Just to confirm, the room-temperature ML-estimated band gap of Ru0.92Cr0.08O2 is 0.70 electron volts.
Just to confirm, the room-temperature ML-estimated band gap of Lu2.4Y0.6BrO4 is 4.85 electron volts.
Just to confirm, the room-temperature ML-estimated band gap of Na3Se2.7Ti0.3BrO8 is 3.86 electron volts.
Just to confirm, the room-temperature ML-estimated band gap of Cs2Sn0.97Ga0.12I5.88 is 1.46 electron volts.
Just to confirm, the room-temperature ML-estimated band gap of MoSe3 is 0.90 electron volts.
Just to confirm, the room-temperature ML-estimated band gap of LiYSe2 (Fd-3m) is 3.13 electron volts.
Just to confirm, the room-temperature ML-estimated band gap of Rb3BaZn14As11 is 0.91 electron volts.
Just to confirm, the room-temperature ML-estimated band gap of SrN3O6 is 3.89 electron volts.
Just to confirm, the room-temperature ML-estimated band gap of Cs2Ge(AsSe3)2 is 2.06 electron volts.
Just to confirm, the room-temperature ML-estimated band gap of AgIn0.8Al0.2Se2 is 1.56 electron volts.
Just to confirm, the room-temperature ML-estimated band gap of NaSbS3 is 2.06 electron volts.
Just to confirm, the room-temperature ML-estimated band gap of Si0.1Sn0.9O2 is 3.89 electron volts.
Just to confirm, the room-temperature ML-estimated band gap of CsScSe0.6S1.4O6 is 4.04 electron volts.
Just to confirm, the room-temperature ML-estimated band gap of Pr2P3N7 is 3.28 electron volts.
Just to confirm, the room-temperature ML-estimated band gap of VO1.99Te0.01F is 1.75 electron volts.
Just to confirm, the room-temperature ML-estimated band gap of Ca2RhTa3O11 is 2.65 electron volts.